Values estimated by a neural network for possibly hypothetical materials:

* I41/amd Sn(110) on P-3m1 MgBr2(0001): ML-r2SCAN+rVV10 with HSE06 band edges (remark: this method failed a lab check) n-type Schottky barrier height 1.9 eV
* Mo3Nb on top of a-Al2O3: ML-r2SCAN (remark: a learned potential made the glass) rigid work of separation 2.4 J/m^2
* LiZrIrSi [R3m]: ML-r2SCAN+rVV10 shear modulus G 75 GPa
* Rb2GeSe3 [P-1], Sb on the Ge site: ML-r2SCAN+rVV10 with HSE06 band edges (remark: further charges may be stable) acceptor ionization energy (0/-1) 1.5 eV
* TaNpCsO6 [Imma], N on the O site: an ML model of the study of a defect (r2SCAN, against HSE06's band edges) (remark: further charges may be stable) formation energy of the defect with the Fermi level at mid-gap, under growth conditions that favour it 3.5 eV
* Pt3MoNb2Se8 [Pm-3]: ML-r2SCAN+rVV10 Drude plasma frequency 1.2 eV
* In0.125Al0.375Ga0.5As0.125Sb0.875/Al0.3125Ga0.6875Sb heterostructure on GaSb(001): ML-HSE06 + SOC (remark: this method failed a lab check) conduction band offset of Al0.3125Ga0.6875Sb with respect to In0.125Al0.375Ga0.5As0.125Sb0.875 0.1 eV
* β-Al0.5In0.25Ga1.25O3/β-AlIn0.5Ga0.5O3 heterostructure on β-Ga2O3(−201): an ML model of a dielectric-dependent hybrid + SOC (remark: this method failed a lab check) conduction band offset of β-AlIn0.5Ga0.5O3 with respect to β-Al0.5In0.25Ga1.25O3 0.0 eV
* Na2La2Y2AlO10 [I4/mmm]: ML-r2SCAN shear modulus G 48 GPa
* amorphous La67Si33 oxide: ML-r2SCAN with HSE06's shift (remark: a learned potential made the glass; this method failed a lab check) estimated Tauc band gap 5.7 eV
* Cu3Ba3Ge20 [Pm-3n]: ML-PBEsol shear modulus G 34 GPa
* TaIrO5 [P2/m], neutral Ta vacancy, Ta-rich: ML-r2SCAN ΔE_f 12.8 eV
* Au(100)/CaZn2As2(0001), fit 2: ML-r2SCAN+rVV10 with HSE06 band edges (remark: this method failed a lab check) n-type Schottky barrier height 1.0 eV
* Li3MgB6C6 [P312]: ML-r2SCAN shear modulus G 99 GPa
* Ni3Cd3MgLaI4O24 [P-31c]: ML-r2SCAN direction-averaged phonon thermal conductivity of the isotopically pure crystal at 300 K from the Boltzmann transport equation with r2SCAN 3 W m-1 K-1
* LaZn deposited on Si(110), with B segregation: ML-r2SCAN with HSE06 band edges (remark: this method failed a lab check) n-type Schottky barrier height 0.5 eV